Estimates, from a fitted model

compound | ML-estimated bulk modulus [gigapascals]
TmBr<sub>2</sub>, 21.9
K2CaC1.5Ti0.5O6, 54
Re0.66Ru0.34, 346
Cd<sub>2</sub>PbI<sub>6</sub>, 17.4
HfNbInC, 166
Fe<sub>2</sub>GeAs<sub>2</sub>, 96
Ta<sub>0.43</sub>Tl<sub>0.57</sub>B, 137
Zn<sub>0.07</sub>Mg<sub>0.93</sub>S, 76
NaNdO<sub>2</sub>, 85
Ca<sub>2</sub>ZnSb<sub>2</sub>, 43.0
NaZnBr3, 14.9
HfDyPd, 98
Ba3Sr2Si2N6, 78
CsSnB<sub>3</sub>SN<sub>4</sub>, 47.9
Gd2SeS2, 68
Ba<sub>2</sub>PtO<sub>4</sub>, 105
hexagonal Eu<sub>2</sub>MgSb<sub>2</sub> (P6<sub>3</sub>/mmc), 39.7
YNiO<sub>4</sub>, 176
HoGa2Ni2 (I4/mmm), 110
Sn<sub>0.4</sub>Ga<sub>0.6</sub>, 55
Tb(AgS)<sub>3</sub>, 62
CaRhB<sub>3</sub>, 163
TeH6O4, 20.9
SrCo<sub>2</sub>O<sub>4</sub>, 126
Mg<sub>0.08</sub>Mn<sub>0.92</sub>O, 148
Mn<sub>4</sub>Si<sub>4</sub>Se<sub>3</sub>S<sub>9</sub>, 34.7
TeO2(NO3)2, 17.2
Be<sub>3</sub>B<sub>1.96</sub>Cr<sub>0.04</sub>Sn<sub>6</sub>O<sub>18</sub>, 153
Ni<sub>0.96</sub>Nb<sub>0.04</sub>O, 189
GdCoB, 96
hexagonal Ag<sub>0.9</sub>Ge<sub>0.1</sub> (P6<sub>3</sub>/mmc), 97
V<sub>2</sub>Ge<sub>0.03</sub>Pb<sub>0.97</sub>, 122